# Learned estimates of DFT results for known or invented materials (not simulated directly)

Al₀.₈₇₅In₀.₁₂₅P/Cd₀.₁₈₇₅Zn₀.₈₁₂₅Se heterojunction on GaP(001)
functional: ML-HSE06+SOC
remark: this method failed a lab check
conduction band step from the first layer to the second layer: 0.1 eV

Cd₀.₃₇₅Hg₀.₆₂₅Te/In₀.₆₈₇₅Al₀.₁₂₅Ga₀.₁₈₇₅Sb heterojunction on CdTe(001)
functional: ML-HSE06+SOC
remark: this method failed a lab check
conduction band step from the first layer to the second layer: 0.3 eV

In₀.₆₂₅Ga₀.₃₇₅As₀.₉₃₇₅P₀.₀₆₂₅/GaAs heterojunction on GaAs(001)
functional: ML-HSE06+SOC
remark: this method failed a lab check
conduction band step from the first layer to the second layer: 0.4 eV

InAs0.3125P0.6875/AlAs0.125Sb0.875 on InP(001)
functional: ML-HSE06+SOC
remark: this method failed a lab check
conduction band step from the first layer to the second layer: 0.7 eV

In₀.₃₁₂₅Al₀.₆₈₇₅As₀.₃₁₂₅P₀.₆₈₇₅/Ga₀.₈₁₂₅In₀.₁₈₇₅As heterojunction on In₀.₂₅Ga₀.₇₅As(001)
functional: ML-HSE06+SOC
remark: this method failed a lab check
conduction band step from the first layer to the second layer: -0.4 eV

Al0.125Ga0.875N/In0.125Al0.25Ga0.625N on GaN(0001)
functional: ML-HSE06+SOC
remark: this method failed a lab check
conduction band step from the first layer to the second layer: -0.2 eV

Ga₀.₆₈₇₅In₀.₃₁₂₅P/Ga₀.₅₆₂₅Al₀.₄₃₇₅As heterojunction on GaAs(001)
functional: ML-HSE06+SOC
remark: this method failed a lab check
conduction band step from the first layer to the second layer: 0.1 eV

InAs/In0.5625Al0.3125Ga0.125P on GaP(001)
functional: ML-HSE06+SOC
remark: this method failed a lab check
conduction band step from the first layer to the second layer: 0.7 eV

GaAs/MgTe₀.₀₆₂₅Se₀.₉₃₇₅ heterojunction on GaAs(001)
functional: ML-HSE06+SOC
remark: this method failed a lab check
conduction band step from the first layer to the second layer: 0.4 eV

Zn₀.₃₇₅Mg₀.₆₂₅S₀.₅₆₂₅Te₀.₄₃₇₅/GaSb heterojunction on InAs₀.₃₁₂₅P₀.₆₈₇₅(110)
functional: ML-HSE06+SOC
remark: this method failed a lab check
conduction band step from the first layer to the second layer: -0.1 eV

In₀.₁₈₇₅Ga₀.₈₁₂₅As₀.₂₅Sb₀.₇₅/Ga₀.₇₅In₀.₂₅Sb heterojunction on MgS₀.₃₁₂₅Se₀.₆₈₇₅(001)
functional: ML-HSE06+SOC
remark: this method failed a lab check
conduction band step from the first layer to the second layer: 0.1 eV

Ga₀.₅In₀.₅P/In₀.₂₅Al₀.₇₅As₀.₂₅P₀.₇₅ heterojunction on Ge(110)
functional: ML-HSE06+SOC
remark: this method failed a lab check
conduction band step from the first layer to the second layer: -0.1 eV

Ge₀.₈₄₃₇₅Si₀.₁₅₆₂₅/GaAs heterojunction on Si(110)
functional: ML-HSE06+SOC
remark: this method failed a lab check
conduction band step from the first layer to the second layer: 0.2 eV

AlP0.75Sb0.25/Al0.5625Ga0.4375As on GaAs(001)
functional: ML-HSE06+SOC
remark: this method failed a lab check
conduction band step from the first layer to the second layer: 0.5 eV

In₀.₆₂₅Ga₀.₃₇₅As₀.₉₃₇₅P₀.₀₆₂₅/In₀.₈₇₅Al₀.₁₂₅As₀.₃₇₅P₀.₆₂₅ heterojunction on GaAs(001)
functional: ML-HSE06+SOC
remark: this method failed a lab check
conduction band step from the first layer to the second layer: 0.3 eV

In0.25Al0.75P/GaAs0.5P0.5 on GaAs(001)
functional: ML-HSE06+SOC
remark: this method failed a lab check
conduction band step from the first layer to the second layer: 0.3 eV